Surrogate-model predictions

Within estimated r2SCAN+rVV10, Pnma NiSi(111) on Fm$\bar{3}$m LaS(100) is found to have a work of separation of 2.11 J/m².
I4/mmm TiH$_2$(112) on Fm$\bar{3}$m NaCl(110) was studied in estimated r2SCAN+rVV10 (remark: this method failed a lab check: work of separation), where its work of separation equals 0.7 J/m².
Fm$\bar{3}$m TiC(100) on Pnma Nb$_2$C(201) was studied in estimated r2SCAN+rVV10, where its work of separation equals 3.78 J/m².
P4/nmm PaAs2(001) on Pm-3m KZnF3(100) was studied in estimated r2SCAN+rVV10 (remark: this method failed a lab check: work of separation), where its work of separation equals 1.16 J/m².
Within estimated r2SCAN+rVV10, Fm$\bar{3}$m Rh(111) on Cmcm BaPdS$_2$(010) (remark: this method failed a lab check: work of separation) is found to have a work of separation of 1.69 J/m².
Within estimated r2SCAN+rVV10, I4/mcm Ta$_2$B(001) on Pnnm In$_4$Se$_3$(010) (remark: this method failed a lab check: work of separation) is found to have a work of separation of 1.9 J/m².
Within estimated r2SCAN+rVV10, Fm$\bar{3}$m HgPo(110) on Fm$\bar{3}$m CsF(100) (remark: this method failed a lab check: work of separation) is found to have a work of separation of 0.28 J/m².
C2/c Y$_2$SiO$_5$(11$\bar{1}$) on Fm$\bar{3}$m Mg$_2$Sn(111) was studied in estimated r2SCAN+rVV10, where its work of separation equals 1.08 J/m².
P$\bar{3}$m1 Sb$_2$Te(0001) on Fd$\bar{3}$m SrPd$_2$(110) was studied in estimated r2SCAN+rVV10, where its work of separation equals 1.73 J/m².
Fd$\bar{3}$m ScNi$_2$(111) on Pnnm CrB$_4$(001) was studied in estimated r2SCAN+rVV10, where its work of separation equals 4.37 J/m².
Within estimated r2SCAN+rVV10, I4/mcm Mo$_5$Si$_3$(101) on R$\bar{3}$ ZnSnF$_6$(01$\bar{1}$2) (remark: this method failed a lab check: work of separation) is found to have a work of separation of 1.15 J/m².
Pm$\bar{3}$m Na$_3$OCl(110) on P2$_1$/c As$_2$Se$_3$(010) was studied in estimated r2SCAN+rVV10, where its work of separation equals 0.55 J/m².